ML estimates for real and hypothetical materials (not simulated directly).

Within ML-r2SCAN, Ho4Cu7Ge6 (Im-3m) is found to have a unscreened plasma energy of free electrons of 3.28 eV. Fe2Cu2O7 (Fd-3m) was studied in ML-r2SCAN+U, where its elastic constant (C44) equals 83.0 GPa. Within ML-r2SCAN, Cu2ZnGe (Pmmn) is found to have a reflectance (dip in reflectance) of 63.9 %. Cs6OCl4 (R-3c) was studied in ML-r2SCAN+rVV10 shifted to the HSE06 gap, where its birefringence at long wavelengths equals 0.0062. ScMgAgCu (F-43m) was studied in ML-r2SCAN, where its interband ε2 (3 eV) equals 8.3. Within ML-r2SCAN shifted to the HSE06 gap, TaON (P6_3mc) is found to have a direct absorption at 589 nm of 0.0 per μm. Mo4P3 (Cmcm) was studied in ML-r2SCAN, where its states at Fermi level equals 0.478 per eV per atom. Within ML-r2SCAN+U, SnV2O6 (C2/m) is found to have a predicted gap slope with log volume of 1.10 eV. ScBr3 (Cmcm) was studied in ML-r2SCAN and r2SCAN+rVV10, where its highest polar longitudinal frequency equals 314 cm-1. Within ML-r2SCAN, Rb2CoN (I4/mcm) is found to have a volume of 29.4 Å³/atom. Within ML-r2SCAN, CsSn6Hf11Cd3ZnB30 (P31m) is found to have a volume of 13.6 Å³/atom. Ba3Al2SO9 (P63mc) (at 300 K) was studied in ML-r2SCAN+U, where its isochoric heat capacity equals 2.34 MJ/(m³ K).